* Fr<sub>2</sub>Cs<sub>4</sub>Ni<sub>3</sub>F<sub>12</sub> (#26): ML-r2SCAN shifted to the HSE06 gap Abbe number 72
* K<sub>2</sub>Ag(NH<sub>2</sub>)<sub>3</sub> (#84): ML-r2SCAN shifted to the HSE06 gap Abbe number 18
* Ag<sub>3</sub>GaSiO<sub>5</sub> (#2): ML-r2SCAN shifted to the HSE06 gap Abbe number 15
* K<sub>2</sub>Li<sub>2</sub>Ga<sub>3</sub>B<sub>3</sub>N<sub>2</sub>O<sub>8</sub> (#2): ML-r2SCAN shifted to the HSE06 gap Abbe number 52
* Na<sub>4</sub>Al<sub>3</sub>Mn<sub>3</sub>O<sub>12</sub>Br (#218): ML-r2SCAN shifted to the HSE06 gap Abbe number 16
* GdSbS<sub>4</sub> (#142): ML-r2SCAN shifted to the HSE06 gap Abbe number 9
* CdAgHg<sub>2</sub>Br<sub>7</sub> (#12): ML-r2SCAN+rVV10 shifted to the HSE06 gap Abbe number 13
* BaGa2SnO6 (P21/c): ML-r2SCAN shifted to the HSE06 gap Abbe number 39
* MnCdNi<sub>2</sub>S<sub>4</sub>O<sub>12</sub> (#5): ML-r2SCAN+U shifted to the HSE06 gap Abbe number 37
* ScAlO<sub>2</sub>S (#11): ML-r2SCAN shifted to the HSE06 gap Abbe number 25
* RbSbGa2O6 (F-43m): ML-r2SCAN shifted to the HSE06 gap Abbe number 40
* BaMoO<sub>4</sub> (barium molybdate) (#11): ML-r2SCAN shifted to the HSE06 gap Abbe number 33
* C<sub>3</sub>H<sub>9</sub>FP<sub>2</sub>O<sub>2</sub> (#4): ML-r2SCAN+rVV10 shifted to the HSE06 gap Abbe number 65
* NbVO<sub>4</sub>F<sub>2</sub> (#2): ML-r2SCAN+rVV10 shifted to the HSE06 gap Abbe number 15
* Na6I5Br (C2/m): ML-r2SCAN+rVV10 shifted to the HSE06 gap Abbe number 27
* K6Li2HfBi12Pb4O32 (C2/m): ML-r2SCAN shifted to the HSE06 gap Abbe number 14
* Ag<sub>2</sub>CdF<sub>4</sub> (#139): ML-r2SCAN shifted to the HSE06 gap Abbe number 33
* PbTiO<sub>4</sub> (#12): ML-r2SCAN shifted to the HSE06 gap Abbe number 13
* Na6NI3 (P21/c): ML-r2SCAN shifted to the HSE06 gap Abbe number 10
* Ba<sub>3</sub>Tc<sub>2</sub>O<sub>7</sub> (#139): ML-r2SCAN shifted to the HSE06 gap Abbe number 10
* Ca5Au2O8 (I4/mmm): ML-r2SCAN shifted to the HSE06 gap Abbe number 24
* Ba<sub>3</sub>SnNb<sub>4</sub>O<sub>15</sub> (#100): ML-r2SCAN shifted to the HSE06 gap Abbe number 26
* KCaP<sub>3</sub>S<sub>9</sub> (#188): ML-r2SCAN shifted to the HSE06 gap Abbe number 16
* NaBiZnF<sub>6</sub> (#174): ML-r2SCAN shifted to the HSE06 gap Abbe number 49
* Ce<sub>4</sub>ThO<sub>10</sub> (#87): ML-r2SCAN shifted to the HSE06 gap Abbe number 14
* MnTi<sub>2</sub>O<sub>6</sub> (#162): ML-r2SCAN+U shifted to the HSE06 gap Abbe number 9
* AlZr<sub>2</sub>NbO<sub>8</sub> (#119): ML-r2SCAN shifted to the HSE06 gap Abbe number 28
* Rb<sub>3</sub>ClF<sub>2</sub> (#71): ML-r2SCAN+rVV10 shifted to the HSE06 gap Abbe number 63
* KAlVF<sub>6</sub> (#74): ML-r2SCAN+U shifted to the HSE06 gap Abbe number 81
* Cs<sub>2</sub>TeCl<sub>6</sub> (cesium tellurium chloride) (#14): ML-r2SCAN shifted to the HSE06 gap + SOC Abbe number 10
* ordered RbBa<sub>0.5</sub>Ca<sub>0.5</sub>F<sub>3</sub> (#8): ML-r2SCAN shifted to the HSE06 gap Abbe number 91
* Hf<sub>2</sub>WO<sub>7</sub> (#1): ML-r2SCAN+rVV10 shifted to the HSE06 gap Abbe number 27